{"compound": "Hf2Ga5Pd7", "space_group": "P4/mmm", "method": "ML-r²SCAN", "estimated band gap with spin-orbit coupling [eV]": 0.0}
{"compound": "C11H13F3O7", "space_group": "P2_1", "method": "ML-r²SCAN+rVV10", "distance to the next conduction band [eV]": 0.0}